# Estimates from a network trained on simulations (not calculations)

[ML-r²SCAN] Co3Si on amorphous HfO2 (remark: a learned potential made the glass): unrelaxed work of separation = 1.80 J/m²
[ML-r²SCAN] Zn7Be8IrS16 (space group P1): bulk modulus = 86 GPa
[ML-r2SCAN+D3] amorphous Si13Ga17Se52S18 (remark: a learned potential made the glass): formation energy = -0.42 eV/atom
[ML-r2SCAN+rVV10] rhombohedral KLaS2 (space group R-3m) (remark: without LO-TO splitting): highest zone-center phonon frequency = 251 cm-1
[ML-HSE06 + SOC] AlxGa1−xN (x = 0.1875)–InN heterointerface on a (0001) Al0.5Ga0.5N substrate (remark: this method failed a lab check): hole barrier from the first layer into the second = -1.00 eV
[ML-r2SCAN+rVV10 with HSE06 band edges] monolayer GeS on Ti(10-11) (remark: this method failed a lab check): electron barrier = 1.16 eV
[ML-r2SCAN+rVV10 with HSE06 band edges] trigonal CaI2(0001) on an orthorhombic MgTe2O5(001) substrate: valence offset (film less substrate) = -1.79 eV
[ML-r²SCAN] rhombohedral TiNb2MoC4 (space group R-3m): shear modulus = 206 GPa